Machine-learning estimates, not calculations

At the estimated r²SCAN+rVV10 level, WTe$_{2}$ (001) [Pmn2$_{1}$] grown on MoB$_{2}$ (01$\bar{1}$2) [R$\bar{3}$m] shows a W$_{sep}$ of 1.18 J/m^2.
According to estimated r²SCAN+rVV10, PtSn$_{2}$ (110) [Fm$\bar{3}$m] grown on RbCl (110) [Fm$\bar{3}$m] (remark: this method failed a lab check: work of separation) has a W$_{sep}$ of 0.38 J/m^2.
At the estimated r²SCAN+rVV10 level, P4/nmm Ta2Se(001) on Pnma CaTiO3(010) (remark: this method failed a lab check: work of separation) shows a W$_{sep}$ of 0.44 J/m^2.
According to estimated r²SCAN+rVV10, ZrRu (110) [Pm$\bar{3}$m] grown on Mg (10$\bar{1}$0) [P6$_{3}$/mmc] has a W$_{sep}$ of 2.56 J/m^2.
At the estimated r²SCAN+rVV10 level, MgPd (111) [Pm$\bar{3}$m] grown on LaMg$_{3}$ (111) [Fm$\bar{3}$m] shows a W$_{sep}$ of 2.82 J/m^2.
According to estimated r²SCAN+rVV10, GeTe (11$\bar{2}$0) [R3m] grown on K$_{3}$Sb (10$\bar{1}$0) [P6$_{3}$/mmc] has a W$_{sep}$ of 0.56 J/m^2.
According to estimated r²SCAN+rVV10, ScPt (110) [Pm$\bar{3}$m] grown on LiI (100) [Fm$\bar{3}$m] (remark: this method failed a lab check: work of separation) has a W$_{sep}$ of 0.52 J/m^2.
At the estimated r²SCAN+rVV10 level, La$_{2}$BiO$_{2}$ (101) [I4/mmm] grown on CsAgO (110) [I4/m] (remark: this method failed a lab check: work of separation) shows a W$_{sep}$ of 0.8 J/m^2.